# Properties predicted by machine learning for known or invented materials

Crystal	Space group	Method	Result
RaGa2O4	Pc	ML-r²SCAN	average speed of sound 2.53 km/s
MgHf₃Gd₄O₁₃	Ama2, orthorhombic	ML-r²SCAN and HSE06	largest squared thickness coupling factor 0.88 %